Estimated by a model fitted to DFT

* CaMg₂Sb₂(0001) covered by PrBr₃(101̄0): surrogate r²SCAN+rVV10 interface separation energy 0.33 J/m2
* Cd(101̄0) covered by ZrTe₃(101̄): surrogate r²SCAN+rVV10 interface separation energy 0.78 J/m2
* ThRh₃(111) covered by NbP(101): surrogate r²SCAN+rVV10 interface separation energy 3.75 J/m2
* Fe₃Si(100) covered by Mo(110): surrogate r²SCAN+rVV10 interface separation energy 4.87 J/m2
* Pm-3m RuAl(110) on P-3m1 ZrSe2(0001): surrogate r²SCAN+rVV10 (remark: this method failed a lab check: work of separation) interface separation energy 1.12 J/m2
* VNi₃(001) covered by Y₂BiO₂(101): surrogate r²SCAN+rVV10 interface separation energy 2.17 J/m2
* P42/mnm MoO2(100) on Fm-3m CoSi2(111): surrogate r²SCAN+rVV10 interface separation energy 1.56 J/m2
* Ga₂AsP(100) [zincblende (110)] covered by YGe₃(010): surrogate r²SCAN+rVV10 (remark: this method failed a lab check: work of separation) interface separation energy 1.84 J/m2
* Sb(0001) covered by TiRu(100): surrogate r²SCAN+rVV10 interface separation energy 2.64 J/m2
* AgInTe₂(110) covered by RbTbSe₂(101̄4): surrogate r²SCAN+rVV10 interface separation energy 0.42 J/m2
* Ti(0001) on AlN(11−20) (wurtzite structure): surrogate r²SCAN+rVV10 (remark: this method failed its lab check) work of interfacial separation per unit area 2.95 J/m2
* PdTe₂(0001) covered by Bi(011̄2): surrogate r²SCAN+rVV10 interface separation energy 0.58 J/m2
* K₂Pt(111) covered by Ge₂ON₂(010): surrogate r²SCAN+rVV10 interface separation energy 1.39 J/m2
* Hf(0001) on ScPO4(100) (zircon structure): surrogate r²SCAN+rVV10 (remark: this method failed a lab check: a work of adhesion's change between two substrates) work of interfacial separation per unit area 1.32 J/m2
* MoP₂(021) covered by Cr₅B₃(101): surrogate r²SCAN+rVV10 interface separation energy 3.66 J/m2
* Sc₂S₃(001) covered by LaPd₃(110): surrogate r²SCAN+rVV10 (remark: this method failed a lab check: work of separation) interface separation energy 1.74 J/m2
* GaP(110) covered by LaMg₃(100): surrogate r²SCAN+rVV10 (remark: this method failed a lab check: work of separation) interface separation energy 1.75 J/m2
* RbIO₃(112̄0) covered by TmNiSb(110): surrogate r²SCAN+rVV10 interface separation energy 2.27 J/m2
* AlB2-type YSi₂(101̄1) covered by K(100): surrogate r²SCAN+rVV10 interface separation energy 0.73 J/m2
* Ti₃AlC₂(0001) covered by MnIr(110): surrogate r²SCAN+rVV10 interface separation energy 4.93 J/m2
* Al(110) covered by CuS(0001): surrogate r²SCAN+rVV10 interface separation energy 1.63 J/m2
* Cu₂GeSe₃(010) covered by InSb(110): surrogate r²SCAN+rVV10 interface separation energy 0.58 J/m2
* MgPd(110) covered by YAg(110): surrogate r²SCAN+rVV10 interface separation energy 2.27 J/m2
* Fm-3m HfC(100) on P-3m1 PtSe2(0001): surrogate r²SCAN+rVV10 interface separation energy 0.86 J/m2
* PdF₄(100) covered by Cu₃Sn(100): surrogate r²SCAN+rVV10 (remark: this method failed a lab check: work of separation) interface separation energy 3.49 J/m2
* I41/amd YSi2(101) on Pbam Ru5Si3(010): surrogate r²SCAN+rVV10 interface separation energy 3.66 J/m2
* MgMoN₂(0001) covered by trigonal GeO₂(011̄1): surrogate r²SCAN+rVV10 interface separation energy 3.01 J/m2
* interface between Nb(110) and Sb₂O₃(100): surrogate r²SCAN+rVV10 (remark: this method failed a lab check: a work of adhesion's change between two substrates) work of interfacial separation per unit area 0.81 J/m2
* CoPt(100) covered by SrSn(111): surrogate r²SCAN+rVV10 interface separation energy 2.63 J/m2
* ScNiBi(110) covered by IrSi(101): surrogate r²SCAN+rVV10 (remark: this method failed a lab check: work of separation) interface separation energy 2.53 J/m2
* RbSmS₂(101̄4) covered by Ag(110): surrogate r²SCAN+rVV10 (remark: this method failed a lab check: work of separation) interface separation energy 0.97 J/m2
* Cr(110) covered by ZrTe(101̄0): surrogate r²SCAN+rVV10 interface separation energy 1.64 J/m2